Estimates from a network trained on simulations for possibly hypothetical materials (not calculations)

When the (110) surface plane of tetragonal CoNiPd intermetallic in I4mm is calculated with ML-r2SCAN, the vacuum work function is 4.8 eV.
We ran ML-r2SCAN on the (110) surface plane of orthorhombic barium palladium phosphide BaPd4P in Pnma and found that its vacuum work function is 3.3 eV.